Surrogate-model predictions

ML-predicted r2SCAN+rVV10 run on TiGe2(001)/SrHBr(001) interface (remark: this method failed a lab check: work of separation) finished: work of separation per unit area = 0.41 J m-2
ML-predicted r2SCAN+rVV10 run on P6322 Ni3N(0001) on Fm-3m Li2S(111) (remark: this method failed a lab check: work of separation) finished: work of separation per unit area = 1 J m-2
ML-predicted r2SCAN+rVV10 run on Ta3AlC2(0001)/K3Bi(0001) interface (remark: this method failed a lab check: work of separation) finished: work of separation per unit area = 0.89 J m-2
ML-predicted r2SCAN+rVV10 run on B-type pentoxide-type Ta2O5(111) covered by Rh(111) (remark: this method failed a lab check: a work of adhesion's change between two substrates) finished: interface separation energy = 1.34 J m-2
ML-predicted r2SCAN+rVV10 run on spinel-type ZnAl2O4(001) covered by Zn(0001) (remark: this method failed a lab check: a work of adhesion's change between two substrates) finished: interface separation energy = 0.48 J m-2
ML-predicted r2SCAN+rVV10 run on Im-3m V(111) on R-3m RbLuO2(10-14) (remark: this method failed a lab check: work of separation) finished: work of separation per unit area = 1.57 J m-2
ML-predicted r2SCAN+rVV10 run on hexagonal C(0001)/YNi2(110) interface finished: work of separation per unit area = 1.46 J m-2
ML-predicted r2SCAN+rVV10 run on C2/m MnPS3(001) on P63/mmc ScAl3C3(0001) finished: work of separation per unit area = 1.16 J m-2
ML-predicted r2SCAN+rVV10 run on Ti3Al(20-21)/TiS2(0001) interface (remark: this method failed a lab check: work of separation) finished: work of separation per unit area = 2.73 J m-2
ML-predicted r2SCAN+rVV10 run on Ti5Si4(001)/PdS(001) interface (remark: this method failed a lab check: work of separation) finished: work of separation per unit area = 3.63 J m-2
ML-predicted r2SCAN+rVV10 run on SrSn(010)/Ti8C5(0001) interface finished: work of separation per unit area = 1.72 J m-2
ML-predicted r2SCAN+rVV10 run on Y2C(10-14)/VP(10-10) interface finished: work of separation per unit area = 2.1 J m-2
ML-predicted r2SCAN+rVV10 run on Pnma SrZrO3(001) on P63/mmc SrCuAs(10-12) finished: work of separation per unit area = 1.37 J m-2
ML-predicted r2SCAN+rVV10 run on Ti2AlC(0001)/FeSn(10-10) interface finished: work of separation per unit area = 3.34 J m-2
ML-predicted r2SCAN+rVV10 run on ScNbO4(110)/Rh2O3(001) interface finished: work of separation per unit area = 1.4 J m-2
ML-predicted r2SCAN+rVV10 run on Cu3Al(100)/LaB6(111) interface finished: work of separation per unit area = 1.93 J m-2
ML-predicted r2SCAN+rVV10 run on AlTaO4(010)/cubic GaN(110) interface finished: work of separation per unit area = 1.66 J m-2
ML-predicted r2SCAN+rVV10 run on cubic La(111)/ZrGe2(001) interface finished: work of separation per unit area = 2.48 J m-2
ML-predicted r2SCAN+rVV10 run on Ti2C(100)/MgO(100) interface (remark: this method failed a lab check: work of separation) finished: work of separation per unit area = 2.38 J m-2
ML-predicted r2SCAN+rVV10 run on α-W(110)/SrNbO3(010) interface finished: work of separation per unit area = 2.79 J m-2
ML-predicted r2SCAN+rVV10 run on TmTl(110)/ZnSiO3(100) interface (remark: this method failed a lab check: work of separation) finished: work of separation per unit area = 2.4 J m-2
ML-predicted r2SCAN+rVV10 run on Pd(100)/hexagonal Co(0001) interface finished: work of separation per unit area = 3.77 J m-2
ML-predicted r2SCAN+rVV10 run on P21/c MoO2(010) on R-3m Y2C(0001) finished: work of separation per unit area = 3.26 J m-2
ML-predicted r2SCAN+rVV10 run on Cu2GeTe3(010)/Cr(100) interface finished: work of separation per unit area = 1.8 J m-2
ML-predicted r2SCAN+rVV10 run on Pt(100)/CuAu3(110) interface finished: work of separation per unit area = 3.52 J m-2
ML-predicted r2SCAN+rVV10 run on hexagonal YSi2(10-10)/Zr3Ge(100) interface finished: work of separation per unit area = 3.49 J m-2
ML-predicted r2SCAN+rVV10 run on PdGe(011)/CrI3(0001) interface (remark: this method failed a lab check: work of separation) finished: work of separation per unit area = 0.43 J m-2
ML-predicted r2SCAN+rVV10 run on Pt2Ge(10-10)/CoPt(001) interface finished: work of separation per unit area = 3.93 J m-2
ML-predicted r2SCAN+rVV10 run on Pna21 CdP2(010) on Pmc21 AlGaN2(010) [wurtzite (10-10)] finished: work of separation per unit area = 1.07 J m-2
ML-predicted r2SCAN+rVV10 run on Ti3AlC2(0001)/TaIr3(111) interface finished: work of separation per unit area = 5.27 J m-2
ML-predicted r2SCAN+rVV10 run on Fd-3m Pd13Te3(100) on Fm-3m Ir2P(100) finished: work of separation per unit area = 3.52 J m-2
ML-predicted r2SCAN+rVV10 run on Cmcm LaRh(010) on Pm-3m BaMoO3(100) finished: work of separation per unit area = 3.14 J m-2